crystal; space group; system; method; result
SrLa2TiN4; Cmcm; -; ML-r²SCAN; predicted E_gap 1.42 eV
Bi2TeSe2; #166; -; ML-r2SCAN+D4; bulk elastic modulus 28.9 GPa
LiBePS4; #82; Be–Li antisite pair, charge: 0; ML-r²SCAN; formation energy of a pair of neighbouring anti-site defects 1.13 eV
Mg2FeRuO6; #160; -; ML-r2SCAN+U; effective mass of electrons 2.77 m_e
HgAlSbTe; #31; temperature: 300; ML-r2SCAN+rVV10; isotropic average of the lattice thermal conductivity tensor at 300 K without isotopic disorder (phonon Boltzmann equation, r2SCAN meta-GGA) 1.21 W/mK
Sn2Pd; #227; (110) face; ML-r²SCAN; ΔE_H2O* (r2SCAN) -0.33 eV
SrBiIO6; #149; -; ML-r²SCAN; predicted E_gap 2.81 eV
Zr2N; P42/mnm; (210) surface; ML-GGA-PBEsol; electron work function 3.37 eV